Estimated by a model fitted to DFT

{"formula": "HfZrO₄", "sg": "Pc", "case": "Nᵢ-Naᵢ, an ordered alloy", "xc": "ML-estimated HSE06", "E_bind (Nᵢ²⁺ + Naᵢ¹⁺ ⇌ (Nᵢ–Naᵢ)³⁺, positive if bound) [eV]": -0.13}
{"formula": "monoclinic ZrO₂", "case": "Te_O-Fᵢ", "xc": "ML-HSE06", "E_bind (Te_O⁴⁺ + Fᵢ¹⁺ ⇌ (Te_O–Fᵢ)⁵⁺, positive if bound) [eV]": 2.3}
{"formula": "Si2N2O", "sg": "Cmc21", "case": "interstitial F next to interstitial vanadium (V, which isn't a vacancy)", "xc": "estimated HSE06", "remark": "shallow levels aren't counted", "(1−/2−) double acceptor level below the conduction band [eV]": 1.07}
{"formula": "zinc-blende BN", "case": "Be_B-Zr_B", "xc": "ML-estimated HSE06", "remark": "shallow levels aren't counted", "(1−/2−) double acceptor level above the valence band [eV]": 5.77}
{"formula": "C", "sg": "Fd-3m", "case": "Ti on C's site next to interstitial Mn", "xc": "estimated HSE06", "remark": "shallow levels aren't counted", "(0/1−) acceptor level above the valence band [eV]": 4.54}
{"formula": "beta-Ga2O3", "sg": "C2/m", "case": "Li on Ga's site next to interstitial Na", "xc": "ML-estimated HSE06", "E_bind (Fermi level at the conduction band minimum, positive if bound) [eV]": 1.63}
{"formula": "wurtzite GaN", "sg": "P6₃mc", "case": "Re_Ga-Coᵢ", "xc": "surrogate HSE06", "remark": "shallow levels aren't counted", "(0/1−) acceptor level above the valence band [eV]": 3.12}
{"formula": "β-Si₃N₄", "case": "Si_N-Crᵢ", "xc": "estimated HSE06", "E_bind (Si_N¹⁻ + Crᵢ¹⁻ ⇌ (Si_N–Crᵢ)²⁻, positive if bound) [eV]": 0.88}
{"formula": "4H-SiC", "sg": "P63mc", "case": "Au on C's site next to Sc on Si's site", "xc": "estimated HSE06", "remark": "shallow levels aren't counted", "(3+/2+) triple donor level above the valence band [eV]": 0}
{"formula": "2H-WSe2", "sg": "P63/mmc", "case": "As on W's site next to Mo on W's site", "xc": "ML-predicted HSE06", "E_bind (Fermi level in the middle of the gap, positive if bound) [eV]": -0.1}
{"formula": "bcc Nb", "sg": "Im3̄m", "case": "F hopping between interstitial positions", "xc": "ML-predicted r²SCAN", "migration barrier [eV]": 0.61}
{"formula": "monoclinic HfO₂", "sg": "P2₁/c", "case": "v_O-Crᵢ", "xc": "ML-HSE06", "E_bind (v_O⁰ + Crᵢ¹⁻ ⇌ (v_O–Crᵢ)¹⁻, positive if bound) [eV]": 1.36}
{"formula": "wurtzite ZnO", "case": "Na_Zn-P_O", "xc": "surrogate HSE06", "E_bind (Fermi level at the valence band maximum, positive if bound) [eV]": 4.45}
{"formula": "molybdenite (MoS₂)", "sg": "P6₃/mmc", "case": "O_S-Zn_Mo", "xc": "surrogate HSE06", "E_bind (O_S⁰ + Zn_Mo³⁻ ⇌ (O_S–Zn_Mo)³⁻, positive if bound) [eV]": 0.24}
{"formula": "zinc-blende ZnSe", "sg": "F4̄3m", "case": "Ga_Se-Mg_Zn", "xc": "ML-predicted HSE06", "remark": "shallow levels aren't counted", "(1+/0) donor level below the conduction band [eV]": 1.79}
{"formula": "bixbyite In₂O₃", "case": "As_O-Li_In", "xc": "estimated HSE06", "remark": "shallow levels aren't counted", "(3+/1+) transition level below the conduction band [eV]": 1.01}
{"formula": "diamond cubic Si", "case": "Clᵢ-Coᵢ", "xc": "ML-estimated HSE06", "remark": "shallow levels aren't counted", "(2+/1+) double donor level above the valence band [eV]": 0.57}
{"formula": "sapphire (Al₂O₃)", "case": "C_Al-Sr_Al", "xc": "estimated HSE06", "E_bind (C_Al⁰ + Sr_Al¹⁻ ⇌ (C_Al–Sr_Al)¹⁻, positive if bound) [eV]": 0.89}
{"formula": "wurtzite AlN", "sg": "P6₃mc", "case": "C_N-Mn_Al", "xc": "ML-HSE06", "E_bind (C_N⁰ + Mn_Al¹⁺ ⇌ (C_N–Mn_Al)¹⁺, positive if bound) [eV]": 1.68}
{"formula": "alpha-quartz SiO2", "sg": "P3221", "case": "F on O's site next to Te on O's site", "xc": "estimated HSE06", "remark": "shallow levels aren't counted", "(2+/1+) double donor level above the valence band [eV]": 0.81}
{"formula": "CuAu-I ordered InGaAs₂", "case": "Li_In-Fᵢ, an ordered alloy", "xc": "ML-estimated HSE06", "E_bind (Li_In²⁻ + Fᵢ¹⁺ ⇌ (Li_In–Fᵢ)¹⁻, positive if bound) [eV]": 1.22}
{"formula": "zinc-blende InP", "case": "Si_P-Sn_In", "xc": "ML-HSE06", "E_bind (neutral defects, positive if bound) [eV]": 1.95}
{"formula": "CaF2", "sg": "Fm-3m", "case": "S on F's site next to Zr on Ca's site", "xc": "ML-estimated HSE06", "E_bind (S_F¹⁻ + Zr_Ca²⁺ ⇌ (S_F–Zr_Ca)¹⁺, positive if bound) [eV]": 2.29}
{"formula": "rhombohedral perovskite LaAlO₃", "case": "Ge_Al-In_Al", "xc": "ML-HSE06", "remark": "shallow levels aren't counted", "(2+/1+) double donor level above the valence band [eV]": 0.07}
{"formula": "zinc-blende GaAs", "sg": "F-43m", "case": "Te on As's site next to interstitial K", "xc": "ML-HSE06", "E_bind (Te_As¹⁺ + Kᵢ¹⁺ + 2 e⁻ ⇌ (Te_As–Kᵢ)⁰, positive if bound) [eV]": -0.2}
{"formula": "wurtzite BeO", "sg": "P6₃mc", "case": "Pt hopping between interstitial positions, doubly positive", "xc": "surrogate r²SCAN", "migration barrier [eV]": 1.5}
{"formula": "InGaZnO4", "sg": "P2/m", "case": "Lu on Ga's site next to interstitial Mn, an ordered alloy", "xc": "ML-estimated HSE06", "remark": "shallow levels aren't counted", "(2+/1+) double donor level above the valence band [eV]": 2.13}
{"formula": "tetragonal GeO₂", "case": "F_O-Clᵢ", "xc": "ML-predicted HSE06", "E_bind (F_O¹⁺ + Clᵢ¹⁺ ⇌ (F_O–Clᵢ)²⁺, positive if bound) [eV]": -0.06}
{"formula": "2H-WS₂", "case": "Ca_W-Nb_W", "xc": "ML-HSE06", "remark": "shallow levels aren't counted", "(0/1−) acceptor level above the valence band [eV]": 0.21}
{"formula": "cubic Sc2O3", "sg": "Ia-3", "case": "Fe on Sc's site next to Li on Sc's site", "xc": "estimated HSE06", "E_bind (Fe_Sc⁰ + Li_Sc¹⁻ ⇌ (Fe_Sc–Li_Sc)¹⁻, positive if bound) [eV]": 0.72}
{"formula": "zinc-blende BAs", "sg": "F4̄3m", "case": "Si hopping between interstitial positions, singly positive", "xc": "ML-predicted HSE06", "migration barrier [eV]": 1.44}
{"formula": "rutile SnO₂", "sg": "P4₂/mnm", "case": "Sb hopping between interstitial positions, singly positive", "xc": "ML-r²SCAN", "migration barrier [eV]": 0.84}